Surrogate-model predictions

Formula & Method & Remark & Result \\
\hline
Fm-3m Fe3Al(100)/Fm-3m YP(100) junction & ML-r2SCAN+rVV10 & - & work of interfacial separation 2.61 J m-2 \\
R-3m PtCoO2(01-12) on P21/m Nb2Se3(10-1) & ML-r2SCAN+rVV10 & - & work of interfacial separation 0.75 J m-2 \\
Pm-3m LaMg(110)/R-3m Sr2NI(0001) junction & ML-r2SCAN+rVV10 & this method failed a lab check: work of separation & work of interfacial separation 0.42 J m-2 \\
P4/nmm InBi(001)/P63/mmc NiSb(0001) junction & ML-r2SCAN+rVV10 & - & work of interfacial separation 2.09 J m-2 \\
I41/amd ThSiO4(110)/R-3m RbErS2(10-11) junction & ML-r2SCAN+rVV10 & - & work of interfacial separation 0.56 J m-2 \\
P21212 Pd7Se4(100) on Pm-3m PdCu3(100) & ML-r2SCAN+rVV10 & - & work of interfacial separation 2.8 J m-2 \\
Rh(111) on ReB2(10−10) (rhenium diboride structure) & ML-r2SCAN+rVV10 & this method has passed no lab check, and failed one on pairs that react & work of separation (WoS) 5.2 J m-2 \\
Pm-3m LaCd(111)/P6322 Ni3N(0001) junction & ML-r2SCAN+rVV10 & - & work of interfacial separation 3.12 J m-2 \\